Surrogate-model predictions

{"formula": "Pm-3m TiIr3(100) on P63/mmc Zr(0001)", "xc": "surrogate r²SCAN+rVV10", "work of separation [J/m²]": 6.31}
{"formula": "AgMg(110) bonded to ZrN(001) (rock salt structure)", "xc": "surrogate r²SCAN+rVV10", "remark": "this method has passed no lab check, and failed one on pairs that react", "work of separation [J/m²]": 1.55}
{"formula": "I4/mcm Nb5Ge3(110) on Fm-3m CoSi2(110)", "xc": "surrogate r²SCAN+rVV10", "work of separation [J/m²]": 4.04}
{"formula": "Al(111) [Fm-3m] with a NiSi(011) [Pnma] overlayer", "xc": "surrogate r²SCAN+rVV10", "work of separation [J/m²]": 2.18}
{"formula": "P-62m CaAgAs(0001) on P-3m1 Ac2O3(0001)", "xc": "surrogate r²SCAN+rVV10", "work of separation [J/m²]": 0.72}
{"formula": "Pnma PtSi(101) on Pm-3m HoRh(110)", "xc": "surrogate r²SCAN+rVV10", "work of separation [J/m²]": 3.1}
{"formula": "P4/mbm V3B2(100) on I-42d CuBSe2(110)", "xc": "surrogate r²SCAN+rVV10", "remark": "this method failed a lab check: work of separation", "work of separation [J/m²]": 2.99}
{"formula": "NiB(111) [Cmcm] with a Mo2B(001) [I4/mcm] overlayer", "xc": "surrogate r²SCAN+rVV10", "work of separation [J/m²]": 5.07}
{"formula": "YTaO4(001) [P2/c] with a HfS3(001) [P21/m] overlayer", "xc": "surrogate r²SCAN+rVV10", "work of separation [J/m²]": 0.29}
{"formula": "SrNiF6(11-20) [R-3m] with a NbRu(111) [P4/mmm] overlayer", "xc": "surrogate r²SCAN+rVV10", "remark": "this method failed a lab check: work of separation", "work of separation [J/m²]": 4.5}
{"formula": "Ta2C(0001) [P-3m1] with a NbB(010) [Cmcm] overlayer", "xc": "surrogate r²SCAN+rVV10", "work of separation [J/m²]": 5.09}
{"formula": "Pd3Sn(110) [Pm-3m] with a LuPd(100) [Pm-3m] overlayer", "xc": "surrogate r²SCAN+rVV10", "work of separation [J/m²]": 4.22}